Neural-network predictions for real and hypothetical materials (not first-principles results):

ML-r2SCAN+rVV10 gives La₃Bi₂O (P3̄m1) a bulk modulus of 64 GPa. ML-DFT-r2SCAN gives Ca5LaGe3 (Imm2) a rigidity modulus of 25.5 GPa. ML-DFT-r2SCAN predicts that Rb₂ZnSnO₄ (C222₁) (temperature: 300 K) has an isotopically pure κ_ph of 1.13 W/mK. ML-r2SCAN+rVV10 predicts that non-crystalline TiO₂-HfO₂-ZrO₂ (27 mol% HfO₂ and 24 mol% ZrO₂, balance TiO₂) (remark: a learned potential made the glass) has a dens. of 5.91 g/cm³. ML-r2SCAN+rVV10 predicts that non-crystalline In₂O₃-HfO₂-ZnO-GeO₂ (molar ratio 58.7:20.6:11.1:9.5) (remark: a learned potential made the glass) has a formation energy of -2.06 eV per atom. an ML model of a dielectric-dependent hybrid + spin-orbit coupling gives KNbO3/CaTiO3 on Ba0.5Sr0.5Zr0.75Ti0.25O3(001) (remark: this method failed a lab check) a valence band step from CaTiO₃ to KNbO₃ of 0.09 eV. ML-DFT-r2SCAN gives Mg6CdAg3Ge3Mo2 (P-4m2) a rigidity modulus of 42.5 GPa. ML-DFT-HSE06 predicts that Ca₁₂Zr₁₂CuBiO₃₅ (C2) has a clamped-ion dielectric permittivity ε(∞) of 4.17.